1. Pd2MnAg in R-3m, (0001) surface: an ML model of the study of adsorption in HSE06 (starting from r2SCAN's structures) ΔE_H* (HSE06) -0.16 eV
2. khibinskite (ZrK2Si2O7), (1 0 0) surface: ML-RPBE ΔE_S (RPBE) 1.02 eV
3. Sc6SiC in R-3, #148, (3-2-12) surface: an ML model of the study of adsorption in HSE06+D4 (starting from r2SCAN's structures) ΔE_ads of H (HSE06-D4) -1.38 eV
4. sodium vanadium oxide (NaVO3) in R3c, #161, (11-20) surface: ML-r²SCAN ΔE_H* (r2SCAN) -0.65 eV
5. intermetallic Sc2RhGa3 in P6_3/mmc, #194, (10-12) surface: ML-RPBE ΔE_H (RPBE) -0.50 eV
6. manganese silicide (MnSi4) in I4/mmm, #139, (0 0 1) surface: ML-RPBE ΔE_H (RPBE) -0.24 eV
7. intermetallic BaMg2Co9 in R-3m, #166, (02-21) surface: an ML model of the study of adsorption in HSE06+D4 (starting from r2SCAN's structures) NH3 adsorption energy (HSE06+D4) -0.89 eV
8. calcium actinium oxide (Ca7Ac2O10) in Fm-3m, #225, (1 0 0) surface: ML-RPBE ΔE_H (RPBE) 0.35 eV
9. zinc tin oxide (ZnSnO3) in I4/m, #87, (1 1 0) surface: an ML model of the study of adsorption in HSE06+D4 (starting from r2SCAN's structures) OH adsorption energy (HSE06+D4) 1.92 eV
10. intermetallic Ti20Zn19 in P1, #1, (1 1 0) surface: ML-r²SCAN ΔE_O* (r2SCAN) -3.32 eV
11. intermetallic Mn4Co5Zn in C2/m, #12, (2 0 -1) surface: an ML model of the study of adsorption in HSE06+D4 (starting from r2SCAN+rVV10's structures) ΔE_ads of H (HSE06-D4) -0.85 eV
12. GaTa2O6 in P6322, (0001) surface: ML-RPBE ΔE_H (RPBE) 0.10 eV